VCuK2Te4 (Fddd, no. 70) by ML-r²SCAN => electronic permittivity 7.93
SrAmCoMnO6 (Cm) by ML-HSE06 => estimated band gap 1.38 eV
a-Al0.46Y0.29Zr0.25O1.08N0.36 by ML-r²SCAN+rVV10 (remark: a learned potential made the glass) => formation energy -2.99 eV/atom
Co2TiSb (Fm-3m), (110) surface by ML-r²SCAN => surface energy 1.48 J/m2
SrSn0.5Ti0.5O3/Y0.5Bi0.5Sc0.75Lu0.25O3 heterostructure grown on Ba0.5Pb0.5TiO3(001) by an ML model of a dielectric-dependent hybrid + SOC (remark: this method failed a lab check) => electron barrier from the first layer into the second 0.28 eV
Dy2CuGe6 (P-1) by ML-r²SCAN => plasma frequency 3.36 eV
Sc2Ni6O9 (P-31m, no. 162) by ML-HSE06 => estimated band gap 4.80 eV
Cd7BeSe8 (F-43m, no. 216), Cd_Be + Be_Cd antisite pair, charge: 0 by ML-r²SCAN+rVV10 => energy to exchange two nearby atoms -0.13 eV
amorphous Ge25Ga23Te38Se14 by an ML model of a learned potential => density 5.06 g/cm³
TlY3B4O12 (Ibam, no. 72) by ML-r²SCAN => mean electron effective mass 0.77 m_e
Ga2Zn4Sr9 (P1, no. 1), (11-3)-oriented surface by ML-r²SCAN+rVV10 => surface energy 0.58 J/m2
silicon diselenide (SiSe2) (R-3m, no. 166), dysprosium substituting for silicon by ML-r²SCAN+rVV10 with HSE06 band edges (remark: further charges may be stable; 4f levels left out) => transition level above valence band (0/-1) 0.24 eV